crystal  symmetry  method  plasma energy ħω_p [eV]
Hg3Bi2P4  P1, #1  ML-r2SCAN+rVV10  2.00
Ag2AuGeSe4  I-4, #82  ML-r2SCAN+rVV10  2.22